{"formula": "MnSb (10-11) deposited on CaS (100)", "xc": "ML-r²SCAN+rVV10 with HSE06 band edges", "remark": "this method failed a lab check", "electron injection barrier [eV]": 0.79}
{"formula": "SrGa4 (103) deposited on AgGaTe2 (103)", "xc": "ML-r²SCAN+rVV10 with HSE06 band edges", "remark": "this method failed a lab check", "electron injection barrier [eV]": 0.52}
{"formula": "P-6m2 NbN(10-10) on Pnma SrCaSi(001)", "xc": "ML-r²SCAN+rVV10 with HSE06 band edges", "remark": "this method failed a lab check", "electron injection barrier [eV]": 0.61}
{"formula": "IrO2 (101) deposited on Sr2TiO4 (001)", "xc": "ML-r²SCAN+rVV10 with HSE06 band edges", "remark": "this method failed a lab check", "electron injection barrier [eV]": 0.88}